Y$_2$Ni$_2$Cu (#71) | ML-r²SCAN | interband part of Im ε(ω) at a photon energy of 5 eV 5.52
Pd$_4$Ag$_2$GeBi (#139) | ML-r²SCAN | interband part of Im ε(ω) at a photon energy of 5 eV 6.37
ScHf$_6$Zn$_2$ (#12) | ML-r²SCAN | interband part of Im ε(ω) at a photon energy of 5 eV 7.43
BaZrZn$_2$Ge$_2$ (#44) | ML-r²SCAN | interband part of Im ε(ω) at a photon energy of 5 eV 8.8
La$_4$Ga$_3$Pt (#6) | ML-r²SCAN | interband part of Im ε(ω) at a photon energy of 5 eV 7.93
Ca$_2$Pd$_9$Sn (#166) | ML-r²SCAN | interband part of Im ε(ω) at a photon energy of 5 eV 5.32
Mg4Rh3Pd (I4/mmm) | ML-r²SCAN | interband part of Im ε(ω) at a photon energy of 5 eV 4.92
ErIr₄La₃ (P4/mmm) | ML-r²SCAN | interband part of Im ε(ω) at a photon energy of 5 eV 11.0
AgIn3 (R-3m) | ML-r²SCAN | interband part of Im ε(ω) at a photon energy of 5 eV 1.73
Zr2PdGa8 (P4/mmm) | ML-r²SCAN | interband part of Im ε(ω) at a photon energy of 5 eV 9.6
Ba$_4$SrTa$_5$NiRu$_6$ (#194) | ML-r²SCAN | interband part of Im ε(ω) at a photon energy of 5 eV 7.24
ZrGa$_2$Bi$_4$ (#166) | ML-r2SCAN+rVV10 | interband part of Im ε(ω) at a photon energy of 5 eV 6.50
Ba$_2$MgLa (#2) | ML-r²SCAN | interband part of Im ε(ω) at a photon energy of 5 eV 2.29
Ni$_5$Ir (#123) | ML-r²SCAN | interband part of Im ε(ω) at a photon energy of 5 eV 4.86
ReAgAl (#187) | ML-r²SCAN | interband part of Im ε(ω) at a photon energy of 5 eV 9.6
GaAlSbSe (#164) | ML-r2SCAN+rVV10 | interband part of Im ε(ω) at a photon energy of 5 eV 11.1
TiTaN$_2$ (#166) | ML-r²SCAN | interband part of Im ε(ω) at a photon energy of 5 eV 4.01
Nb$_2$V$_3$Ir (#194) | ML-r²SCAN | interband part of Im ε(ω) at a photon energy of 5 eV 13.5
MgScZn$_{17}$CoIr$_2$ (#160) | ML-r²SCAN | interband part of Im ε(ω) at a photon energy of 5 eV 7.12
MnPd$_{14}$Sb (#123) | ML-r²SCAN | interband part of Im ε(ω) at a photon energy of 5 eV 5.46
Sr$_2$Ag$_2$In$_3$ (#12) | ML-r²SCAN | interband part of Im ε(ω) at a photon energy of 5 eV 3.54
La$_2$PtCu$_3$Ge$_4$ (#115) | ML-r²SCAN | interband part of Im ε(ω) at a photon energy of 5 eV 8.8
CuPTe₃ (P2₁/m) | ML-r2SCAN+rVV10 | interband part of Im ε(ω) at a photon energy of 5 eV 7.24
CaAuPtIn (#216) | ML-r²SCAN | interband part of Im ε(ω) at a photon energy of 5 eV 5.83
TiPdZnGa (Pmmm) | ML-r²SCAN | interband part of Im ε(ω) at a photon energy of 5 eV 11.2
MnPtO$_2$ (#1) | ML-r²SCAN | interband part of Im ε(ω) at a photon energy of 5 eV 4.03
CoCuIn2Sn4 (C2/m) | ML-r²SCAN | interband part of Im ε(ω) at a photon energy of 5 eV 4.92
La$_2$Fe$_3$InGe$_4$ (#115) | ML-r²SCAN | interband part of Im ε(ω) at a photon energy of 5 eV 10.0
Sc5Si2Bi2 (Cmce) | ML-r²SCAN | interband part of Im ε(ω) at a photon energy of 5 eV 9.7
Pd$_3$Ni$_2$Al$_2$ (#160) | ML-r²SCAN | interband part of Im ε(ω) at a photon energy of 5 eV 5.89
Ag$_3$Se$_4$ (#12) | ML-r²SCAN | interband part of Im ε(ω) at a photon energy of 5 eV 5.86
Ba$_5$GaGe$_3$ (#15) | ML-r²SCAN | interband part of Im ε(ω) at a photon energy of 5 eV 5.41